At the ML model of a dielectric-dependent hybrid with spin–orbit coupling level, the β-Al₀.₂₅In₀.₂₅Ga₁.₅O₃/β-Al₀.₇₅In₀.₅Ga₀.₇₅O₃ heterojunction on a (001) β-AlIn₀.₂₅Ga₀.₇₅O₃ substrate (remark: this method failed a lab check) shows a band offset VBM(first layer) − VBM(second layer) of -0.1 eV. At the ML-r2SCAN+rVV10 with HSE06 band edges level, the monolayer Bi₂Se₃/Sb(011̄2) interface (remark: this method failed a lab check) shows a Schottky barrier Φ_n of -0.7 eV. According to an ML model of a dielectric-dependent hybrid with spin–orbit coupling, the β-(AlₓGa₁₋ₓ)₂O₃ (x = 0.625)/β-Al₁.₂₅In₀.₅Ga₀.₂₅O₃ heterojunction on a (010) β-Ga₂O₃ substrate (remark: this method failed a lab check) has a band offset CBM(second layer) − CBM(first layer) of -0.9 eV. At the ML-r2SCAN+U level, monoclinic Au₅Mo₂O₁₂ (No. 5) shows an effective mass (holes) of 4 m0. According to ML-DFT (r2SCAN), CaNi2Cu (R-3m) has a shear modulus G of 46 GPa. According to ML-DFT (r2SCAN), Pd3Ag2Ge (Pnma) has a formation energy of -0.2 eV atom⁻¹. At the ML-DFT (r2SCAN) level, Cu6AuGe2 (P-3m1) shows an estimated E_gap of 0.0 eV. According to ML-r2SCAN with HSE06 band edges, the point defect Al_Sc in trigonal Al₂O₁₂Sc₃Y₃ (No. 156) (under the most favorable growth conditions for the defect) (remark: further charges may be stable) has a formation energy (E_F = E_g/2) of 0.5 eV. At the ML-DFT (r2SCAN) level, monoclinic Bi₂Ca₂MoO₆ (010) (No. 9) shows an E_vac − E_VBM of 3.5 eV. According to ML-r2SCAN with HSE06's shift, amorphous Al₀.₆₆Hf₀.₂₅Ba₀.₀₉Ox (remark: a learned potential made the glass; this method failed a lab check) has an estimated Tauc bandgap E_g of 5.9 eV. At the ML-r2SCAN+rVV10 level, cubic CaHg₃Te₄ (No. 215) shows an effective mass (holes) of 0.8 m0. According to ML-r2SCAN+D3, amorphous Ge11Sb8Te81 (remark: a learned potential made the glass) has an estimated E_gap (excl. tail states) of 0.9 eV.